Estimates, from a fitted model

# ML-estimated forbidden gap [eV]; ML-estimated high-frequency dielectric constant
InCuCr₂O₈: 1.37 5.3
GaSe0.5Te0.5: 1.67 8.2
AgEu₂SbS₄: 1.71 7.9
Cs₂TbCu₃Te₄: 1.33 7.1
CsAg₂AsP₂S₇: 2.40 5.4
MnZnN₂: 1.25 10.6
Cd₂Ge₂AsN₃: 1.30 7.5
Lu0.68Tm0.32VO4: 3.65 3.99
Ho₂Ti₃O₈: 0.90 4.49
LiGe₁.₈Si₀.₂N₃: 4.08 4.47
ordered Ba₁.₇₅Ca₀.₂₅MgSb₂: 0.84 9.1
Rb₂NaTmH₆: 4.05 3.16
Cs₂AuAgBr₆: 1.45 9.6
Sr₃Ta₂ZnO₉: 4.47 4.13
B₀.₉O₀.₁: 3.05 6.0
SeF₆: 6.77 1.92